Estimated by a model fitted to DFT

Calculations on substitutional O on the As sublattice beside O at an As site in zinc-blende GaAs (F-43m) with ML-HSE06 yield a binding energy for E_F pinned at the conduction band's bottom of 0.4 eV. With estimated HSE06, we obtain for the C_i-F_i complex in monoclinic ZrO2 an energy gain upon C_i(-2) + F_i(-1) → C_i–F_i(-3) of 0 eV. Calculations on an extra K atom between lattice sites and the La_Ga substitutional defect on neighbouring sites in zinc-blende GaSb (F-43m) with surrogate HSE06 yield a binding energy for La_Ga(0) + K_i(+1) → La_Ga–K_i(+1) of 0.12 eV. With ML-estimated HSE06, we obtain for the nearest-neighbour pair of the As-on-Ga substitution and Br on the O sublattice in β-Ga2O3 a neutral-state association energy of 0.22 eV. With surrogate HSE06, we obtain for K at an Al site beside a B atom occupying an Al site in wurtzite AlN (P63mc) an energy released by the reaction B_Al(0) + K_Al(-1) → B_Al–K_Al(-1) of 1.18 eV. With estimated HSE06, we obtain for S at an O site paired with a Fe interstitial in α-quartz SiO2 a neutral-state association energy of 0.33 eV. Calculations on Ca on the Al site paired with a Be_i interstitial in corundum (Al2O3) with surrogate HSE06 yield a binding energy (positive if they attract) (Ca_Al(0) + Be_i(+2) → Ca_Al–Be_i(+2)) of 0.53 eV. With ML-HSE06, we obtain for a nearest-neighbor pair of a Nb_Hf substitution and Na at a Hf site in m-HfO2 a binding energy associated with Na_Hf(0) + Nb_Hf(+1) → Na_Hf–Nb_Hf(+1) of 0.23 eV. With surrogate HSE06, we obtain for a Sn atom occupying a Zn site paired with interstitial Cu in wurtzite ZnO a complex binding energy with E_F at mid-gap of -0.95 eV. Calculations on P at a C site next to Se in place of one C atom in 4H-SiC (P63mc) with surrogate HSE06 yield a binding energy for E_F pinned at the valence band's top of -0.9 eV. With ML-HSE06, we obtain for a pair made of a H interstitial and a vanadium interstitial in diamond (carbon) a pair binding energy for neutral pair from neutral constituents (energy cost of separating the pair) of 3.4 eV. Calculations on a complex of cadmium replacing a lanthanum atom and substitutional strontium on the lanthanum sublattice in hexagonal La2O3 with surrogate HSE06 yield a fixed-charge binding energy for Cd_La(+1) + Sr_La(0) → Cd_La–Sr_La(+1) of 0.69 eV.